Estimates, from a fitted model

For each compound: ML-estimated fundamental gap [electronvolts]; ML-estimated melting point [kelvin]; ML-estimated dielectric constant ε_∞; ML-estimated static dielectric constant; ML-estimated Debye temperature [K]
AgBa2PS10 is 2.6 978 4.9 9 220
SrSF [C2/m, #12] is 2.8 1330 3.4 9 320
La2ZrTe5 [Pnma, #62] is 0.47 1769 14 27 210
AgSb0.98Y0.02S2 [C2/c, #15] is 1.8 786 9 29 170
Li2Zn3(TeSe3)4 is 1.5 729 9 20 190
NaEuIrSiO6 is 1.6 1538 5.3 12 410
Ge0.11Pb0.89Se0.9S0.1 is 0.31 1146 19 200 170
K2Gd4Cu4Se9 is 1.5 1359 7.4 15 210
Rb0.8K0.2CuZrTe3 is 0.41 1222 11 35 160
CoPSe [P2_1/c, #14] is 0.44 1459 19 23 520
Si3Ir2 is 0.9 1752 16 24 360
Cs2NaNbS4 is 3.1 1115 3.7 7.8 160
Sr2Fe0.97Te0.2175Ir0.6525O6 is 1.3 1701 6.0 23 390
LaP0.141N0.799 is 1.0 2134 10 73 320
ScMn1.9Zn0.1SbO6 is 2.8 1890 4.1 18 530
Rb3YB2O6 is 5.1 1443 2.7 8 320